Surrogate-model predictions

At the estimated r2SCAN+rVV10 level, α-Pt2Si(112)/hexagonal ScB2(11-20) shows a work of separation per unit area of 3.72 J/m².
According to estimated r2SCAN+rVV10, cubic HfW2(100)/tetragonal BiOCl(001) (remark: this method failed a lab check: work of separation) has a work of separation per unit area of 1.06 J/m².
At the estimated r2SCAN+rVV10 level, tetragonal SrGa4(101)/fcc Rh(110) shows a work of separation per unit area of 3.83 J/m².
At the estimated r2SCAN+rVV10 level, I41/amd Mo2N(101) on Cmcm YGe3(010) shows a work of separation per unit area of 3.99 J/m².
At the estimated r2SCAN+rVV10 level, cubic V3Si(110)/tetragonal PbTiO3(100) (remark: this method failed a lab check: work of separation) shows a work of separation per unit area of 3.29 J/m².
At the estimated r2SCAN+rVV10 level, cubic Mo3Si(100)/bcc Cr(111) shows a work of separation per unit area of 4.41 J/m².
At the estimated r2SCAN+rVV10 level, cubic MgSe(100)/tetragonal BaO2(001) shows a work of separation per unit area of 0.87 J/m².
According to estimated r2SCAN+rVV10, cubic MgAg(100)/orthorhombic AuSn4(010) has a work of separation per unit area of 1.46 J/m².
According to estimated r2SCAN+rVV10, I4/mcm Zr2Si(211) on P4/nmm NdOBr(001) (remark: this method failed a lab check: work of separation) has a work of separation per unit area of 0.52 J/m².
According to estimated r2SCAN+rVV10, Pt3Sn(111) bonded to Nb2O5(110) (remark: this method failed a lab check: a work of adhesion's change between two substrates) has an interface separation energy of 0.95 J/m².
According to estimated r2SCAN+rVV10, rock-salt LaBi(100)/tetragonal Zr2Si(001) has a work of separation per unit area of 2.05 J/m².
At the estimated r2SCAN+rVV10 level, orthorhombic Ca3GeO(121)/tetragonal AlGaAs2(100) [zincblende (110)] shows a work of separation per unit area of 1.26 J/m².
According to estimated r2SCAN+rVV10, tetragonal ZnF2(100)/tetragonal GeO2(100) has a work of separation per unit area of 0.28 J/m².
According to estimated r2SCAN+rVV10, tetragonal TiGa3(101)/orthorhombic AgCu2PS4(010) (remark: this method failed a lab check: work of separation) has a work of separation per unit area of 1.42 J/m².
According to estimated r2SCAN+rVV10, bcc Na(100)/cubic RbCl(100) (remark: this method failed a lab check: work of separation) has a work of separation per unit area of 0.13 J/m².
According to estimated r2SCAN+rVV10, Fd-3m LuRh2(111) on P63/mmc NbSe2(0001) has a work of separation per unit area of 2.41 J/m².
At the estimated r2SCAN+rVV10 level, NaTl-type LiGa(111)/hexagonal CrSb(10-10) shows a work of separation per unit area of 1.09 J/m².
According to estimated r2SCAN+rVV10, Im-3m Li(110) on I4/mcm Mo2B(001) has a work of separation per unit area of 2.33 J/m².
According to estimated r2SCAN+rVV10, R-3m Sb(0001) on P-3m1 Ta2C(01-11) has a work of separation per unit area of 1.42 J/m².
At the estimated r2SCAN+rVV10 level, hexagonal Pt2B(0001)/HfO2(001) (Pbca) (remark: this method failed a lab check: work of separation) shows a work of separation per unit area of 1.18 J/m².
According to estimated r2SCAN+rVV10, fcc Co(111)/hexagonal CuS(0001) has a work of separation per unit area of 2.82 J/m².
According to estimated r2SCAN+rVV10, Pnnm NiSb2(010) on P-1 HfZrO4(001) [baddeleyite (001)] (remark: this method failed a lab check: work of separation) has a work of separation per unit area of 0.6 J/m².
According to estimated r2SCAN+rVV10, Sc(0001) bonded to HfGeO4(001) (remark: this method failed a lab check: a work of adhesion's change between two substrates) has an interface separation energy of 4 J/m².
According to estimated r2SCAN+rVV10, cubic TiN(100)/β-SiB3(100) (remark: this method failed a lab check: work of separation) has a work of separation per unit area of 2.76 J/m².
At the estimated r2SCAN+rVV10 level, Re(0001) bonded to Mg-ended KMgF3(001) (remark: this method failed a lab check: a work of adhesion's change between two substrates) shows an interface separation energy of 0.54 J/m².
At the estimated r2SCAN+rVV10 level, Ir(111) bonded to B-ended YB2(0001) (remark: this method has passed no lab check, and failed one on pairs that react) shows an interface separation energy of 5.51 J/m².
According to estimated r2SCAN+rVV10, cubic CoSi2(110)/rhombohedral Bi2GeTe4(0001) (remark: this method failed a lab check: work of separation) has a work of separation per unit area of 0.87 J/m².
According to estimated r2SCAN+rVV10, Pm-3m TbHg(110) on I-43m Pd16S7(110) has a work of separation per unit area of 3.15 J/m².
At the estimated r2SCAN+rVV10 level, Fddd TiGe2(111) on Pm-3m RuAl(110) shows a work of separation per unit area of 3.25 J/m².
At the estimated r2SCAN+rVV10 level, rhombohedral BiFeO3(11-20)/chalcopyrite CaGeN2(001) shows a work of separation per unit area of 2.62 J/m².
According to estimated r2SCAN+rVV10, hexagonal Zn(0001)/orthorhombic Ag2SeO4(001) (remark: this method failed a lab check: work of separation) has a work of separation per unit area of 0.91 J/m².
According to estimated r2SCAN+rVV10, cubic V3Sn(100)/hexagonal AuSn(10-11) has a work of separation per unit area of 2.64 J/m².